Rough figures, taken from calculations and perturbed at random.

Approximate r²SCAN binding energy Eb (positive if bound) for O_i^{2-} + O_i^{0} → (O_i–O_i)^{2-} for an oxygen–oxygen defect pair (O_i–O_i) in 4H-SiC (P6_3mc, No. 186): about 1.7 eV.
This section concerns a manganese–arsenic defect pair (Mn_Ga–As_N) in α-GaN, whose binding energy Eb (positive if bound) for As_N^{0} + Mn_Ga^{0} → (As_N–Mn_Ga)^{0} in approximate HSE is about 1.49 eV.
The approximate r²SCAN result for the energy at the top of the highest solute-atom jump of N migration by the vacancy mechanism in MoS2 (P63/mmc, bulk 2H, on S's site, paired with a vacancy of S, charge -1, unpaired electrons: 2) is about 2.98 eV.
Approximate r2SCAN+rVV10 with HSE06 band edges | a vertical PbFI/WTe2 heterostructure of monolayers | CBO (PbFI − WTe2) | -0.66 eV
Question: For the monoclinic Bi2Se3O10 (100)/monoclinic ZnAs2 (100) interface, what is the CBO (Bi2Se3O10 − ZnAs2) in approximate r2SCAN+rVV10 with HSE06 band edges? Answer: -0.58 eV.
With exchange and correlation described by approximate HSE, the binding energy Eb (positive if bound) for neutral pair from neutral constituents for a hydrogen–zirconium defect pair (H_i–Zr_La) in hexagonal La2O3 (P-3m1, No. 164) (remark: a level of Zr_La(0) may be missing) is 3.3 eV.
Approximate HSE puts the 3D migration energy barrier Em for chromium hopping between interstitial positions in Mg1 O1 (Fm-3m, No. 225, rock-salt, q=+1, unpaired electrons: 5) at about 0.47 eV.
Our approximate r2SCAN (Ansatz, on VASP's structure) estimate of the change in electron Schottky barrier height for B for Si in plane 2 (site 1, with 1 Ti and 4 Si as neighbours) at a contact of amorphous Ti0.50Si0.50 on Si, sample 11 is about 0.1 eV.
For the Ga-for-Ge substitution at plane 4, site 3 (1 Ge + 3 Si coordination) in a-Ti0.50(Si,Ge)0.50-on-Si0.5Ge0.5 contact sample 4, the E_seg (bulk → site) expected from approximate HSE06 (VASP, unrelaxed, k points: 2) is about -0.58 eV.
When an interstitial hydrogen atom at the interface of In0.5Ga0.5As grown on (001)-oriented InP (1.43×10¹⁴ per cm²) is treated with approximate HSE, the impurity transfer energy from bulk InP to bulk In0.5Ga0.5As is about 0.0 eV.
For reference, the approximate r2SCAN (VASP, relaxed) E_seg (bulk → site) for S substituted for Ge in an amorphous Ti0.50(Si,Ge)0.50 contact layer on Si0.5Ge0.5 (wide sample 3, site 8, 4 Ti and 2 Ge neighbors) is -3.80 eV.
Entry for gallium hopping between interstitial positions in O2 Ti1 (I4_1/amd, No. 141, anatase, q=+3): approximate r²SCAN 3D migration energy barrier Em = 0.98 eV.
The short answer is that the approximate r2SCAN+rVV10 with HSE06 band edges CBO (BiOCl − SnS2) for a vertical BiOCl/SnS2 heterostructure of monolayers is about 0.47 eV.
